Machine-learning estimates, not calculations

[ML-HSE06 hybrid DFT] wurtzite GaN (P63mc), Y on Ga's site next to a vacancy of N: complex binding energy for Y_Ga^× + V_N^••• → (Y_Ga-V_N)^••• (positive means attraction) = 0.42 eV
[estimated HSE06 hybrid DFT] α-Al2O3, nearest-neighbor N_O–Li_Al pair: complex binding energy for EF = Ev + Eg/2 (positive means attraction) = -1.01 eV
[surrogate HSE06 hybrid DFT] monoclinic ZrO2 (P21/c), Be on Zr's site next to W on Zr's site: complex binding energy for Be_Zr′′ + W_Zr′ → (Be_Zr-W_Zr)′′′ (positive means attraction) = -0.14 eV
[ML-HSE06 hybrid DFT] zinc-blende GaAs (F-43m), Zr on Ga's site next to interstitial Mn: complex binding energy for neutral pair from neutral constituents (positive means attraction) = 0.31 eV
[surrogate HSE06 hybrid DFT] monoclinic HfO2 (P2_1/c, #14), nearest-neighbor P_O–Cu_Hf pair: complex binding energy for neutral pair from neutral constituents (positive means attraction) = 5.84 eV
[ML-HSE06 hybrid DFT] diamond cubic Si (Fd-3m, #227), nearest-neighbor Ni_i–F_i pair: complex binding energy for F_i^• + Ni_i^× → (F_i-Ni_i)^• (positive means attraction) = 0.21 eV
[ML-HSE06 hybrid DFT] HfSiO4 (I41/amd), P on Si's site next to Sr on Hf's site: complex binding energy for neutral pair from neutral constituents (positive means attraction) = 6.18 eV
[ML-predicted HSE06 hybrid DFT] 4H-SiC, nearest-neighbor Be_i–Ga_Si pair: complex binding energy for Ga_Si′ + Be_i^•• → (Ga_Si-Be_i)^• (positive means attraction) = 1.56 eV
[surrogate HSE06 hybrid DFT] 2H-AlN, nearest-neighbor Fe_i–Ca_Al pair: complex binding energy for EF = Ev + Eg/2 (positive means attraction) = 0.91 eV
[ML-HSE06 hybrid DFT] low quartz (SiO2), nearest-neighbor O_i–Cu_i pair: complex binding energy for neutral pair from neutral constituents (positive means attraction) = 4.77 eV
[estimated HSE06 hybrid DFT] β-Si3N4, nearest-neighbor K_i–Ta_Si pair: complex binding energy for Ta_Si′ + K_i^• → (Ta_Si-K_i)^× (positive means attraction) = 1.39 eV
[ML-predicted HSE06 hybrid DFT] ordered Hf0.5Zr0.5O2 (Pc, #7), nearest-neighbor In_Hf–Fe_Zr pair, an ordered alloy: complex binding energy for Fe_Zr′′ + In_Hf′ → (Fe_Zr-In_Hf)′′′ (positive means attraction) = -0.19 eV
[estimated HSE06 hybrid DFT] hexagonal GeO2, nearest-neighbor Cr_i–P_Ge pair: complex binding energy for P_Ge^• + Cr_i^• → (P_Ge-Cr_i)^•• (positive means attraction) = -0.53 eV
[ML-HSE06 hybrid DFT] cubic diamond (C), nearest-neighbor Li_i–S_C pair: complex binding energy for S_C^• + Li_i^• → (S_C-Li_i)^•• (positive means attraction) = -0.36 eV
[surrogate HSE06 hybrid DFT] cubic GaSb, nearest-neighbor Si_Sb–Fe_Ga pair: complex binding energy for neutral pair from neutral constituents (positive means attraction) = -0.04 eV
[surrogate HSE06 hybrid DFT] wurtzite ZnO, nearest-neighbor V_O–Se_O pair: complex binding energy for n-type limit, EF = Ec (positive means attraction) = 0.29 eV